Estimated by a model fitted to DFT

sapphire (Al2O3), v_Al–W_Al center by surrogate HSE06 => binding energy (positive if they attract) (between neutral defects) 10.15 eV